Estimates, from a fitted model

For each compound: ML-estimated compression modulus [gigapascals]; ML-estimated melting point [K]; ML-estimated highest phonon frequency [cm⁻¹]; ML-estimated thermal conductivity κ [W/(m K)]
ZnH2SeO5 is 49.8 730 2500 1.99
ClO4PSr2 (Pbcm) is 68 1800 1100 1.92
Cs3Eu2O24Sc3V6 is 66 1700 980 2.18
Al2NbO8Sb is 197 1800 900 4.28
As4Cr2V is 111 1400 330 3.40
Ba2.2Sr0.8MoNbO8.5 is 72 1700 920 1.10
BaMg3SiN4 is 112 1800 880 2.90
Hf2Ho2S7 is 84 1900 380 1.05
Ca5FeGe6O18 is 110 1600 860 2.80
Re3C is 394 2900 420 30.9
CeV2 is 74 1300 290 10.1
As3ClZn2 is 45.7 970 290 1.92
Ca2O4Ti is 139 2100 690 3.25
Ag10Ga16Na5 (P63/m) is 63 760 240 27.8
Cr0.92Al0.08CoO4 is 73 1300 960 3.71
CHf3 (Pm-3n) is 146 2600 580 15.1